Estimated by a model fitted to DFT

We ran ML-estimated HSE06 on the N_Se-Ni_W pair in 2H-WSe2 and found that its equilibrium binding energy at mid-gap is -0.07 eV.
When the K-on-Al substitution with Be on the Al sublattice as its nearest neighbour in wurtzite AlN is calculated with surrogate HSE06, the binding energy for E_F pinned at the valence band's top is 1.3 eV.
We ran estimated HSE06 on the 1NN complex of one Co atom in an interstitial position with one N atom in an interstitial position in bixbyite In2O3 in Ia-3 and found that its binding energy with the Fermi level at the conduction band's bottom is 1.14 eV.
When Ag on Si's site next to interstitial Cl in diamond cubic Si is calculated with ML-estimated HSE06, the binding energy when E_F lies at mid-gap is 1.06 eV.
When a complex of one S atom in place of a host N atom and O occupying one N site at nearest-neighbour separation in Si2N2O in Cmc21 is calculated with ML-predicted HSE06, the energy released by the reaction O_N(-1) + S_N(+1) → O_N–S_N(0) is 1.49 eV.
We ran ML-predicted HSE06 on substitutional F on the S site next to one Re atom in place of a host Mo atom in bulk 2H-MoS2 and found that its binding energy with pair and constituents neutral is 0.39 eV.
We ran ML-predicted HSE06 on a Be_Si substitution next to Na replacing a Si atom in hafnon, HfSiO4 and found that its binding energy associated with Be_Si(0) + Na_Si(0) → Be_Si–Na_Si(0) is 2.2 eV.
We ran surrogate HSE06 on a complex of Al on the Si site and an In_Si substitution in 4H-SiC in P63mc and found that its binding energy (positive if they attract) (between neutral defects) is 0.32 eV.
When interstitial As as a nearest neighbour of one Be atom in place of a host Ga atom in zinc-blende GaAs in F-43m is calculated with ML-estimated HSE06, the binding energy (positive if they attract) (Fermi level at mid-gap) is 0.9 eV.
When interstitial N next to interstitial Na in alpha-quartz SiO2 in P3221 is calculated with ML-HSE06, the complex binding energy with E_F at the conduction band's bottom is 0.19 eV.
When niobium substituting for gallium beside substitutional iron on the gallium sublattice in zinc-blende GaSb is calculated with ML-predicted HSE06, the binding energy for E_F pinned at mid-gap is 0.03 eV.
When the Ti_Mg-Ti_Mg pair in rock-salt MgO is calculated with estimated HSE06, the binding energy (attraction positive) for Ti_Mg(+1) + Ti_Mg(+2) → Ti_Mg–Ti_Mg(+3) is -0.75 eV.
We ran ML-estimated HSE06 on a N_i interstitial beside Nb replacing a Ga atom in wurtzite GaN and found that its pair binding energy (Nb_Ga(+2) + N_i(0) → Nb_Ga–N_i(+2)) is 0.88 eV.
We ran ML-predicted HSE06 on substitutional Zr on the In site directly beside one Ge atom in place of a host Zn atom in InGaZnO4 in P2/m (an ordered alloy) and found that its binding energy (positive if they attract) (Ge_Zn(+2) + Zr_In(+1) → Ge_Zn–Zr_In(+3)) is -0.49 eV.
We ran surrogate HSE06 on a single Ga atom replacing Al and one Mn atom in an interstitial position on neighbouring sites in zinc-blende AlAs in F-43m and found that its binding energy (attraction positive) for Ga_Al(0) + Mn_i(+2) → Ga_Al–Mn_i(+2) is 0.08 eV.
We ran ML-predicted HSE06 on the As_Al-Mg_Al pair in α-Al2O3 and found that its pair binding energy for a Fermi level at the conduction band's bottom is -0.67 eV.
We ran ML-predicted HSE06 on Na on Zr's site next to Zn on Zr's site in zircon, ZrSiO4 and found that its binding energy (positive if they attract) (Na_Zr(0) + Zn_Zr(0) → Na_Zr–Zn_Zr(0)) is 0.97 eV.
When the Cd_Be-F_O complex in alpha-BeO is calculated with surrogate HSE06, the binding energy of the complex formed via Cd_Be(-2) + F_O(-1) → Cd_Be–F_O(-3) is 2.31 eV.
We ran ML-predicted HSE06 on a C_O substitution next to La in place of one Y atom in bixbyite Y2O3 and found that its Fermi-level-dependent binding energy at mid-gap is 0.34 eV.
We ran ML-HSE06 on the Y_B-Mn_i pair in cubic BAs and found that its complex binding energy, Y_B(0) + Mn_i(0) → Y_B–Mn_i(0) is 0.25 eV.
When F substituting for O next to Nb in place of one Zn atom in wurtzite ZnO is calculated with ML-predicted HSE06, the binding energy of the pair in charge state +2 is -0.64 eV.
When a complex of phosphorus substituting for oxygen and a Ta_Ga substitution in β-Ga2O3 is calculated with surrogate HSE06, the binding energy (positive if they attract) (P_O(-1) + Ta_Ga(+1) → P_O–Ta_Ga(0)) is 0.51 eV.
When the nearest-neighbour pair of Mg occupying one B site and the C-on-N substitution in cubic BN is calculated with ML-predicted HSE06, the pair binding energy at total charge +1 is 1.26 eV.
We ran estimated HSE06 on the nearest-neighbour configuration of an extra H atom between lattice sites and the Be interstitial in diamond and found that its pair binding energy at total charge +1 is 1.36 eV.